Estimated by a model fitted to DFT

We ran surrogate r²SCAN+rVV10 on PtSb(10-10) on Cr2AlC(10-10) and found that its work of separation is 1.45 J/m².
When PdCu3(100) on LaSeF(10-10) is calculated with surrogate r²SCAN+rVV10 (remark: this method failed a lab check: work of separation), the work of separation is 0.5 J/m².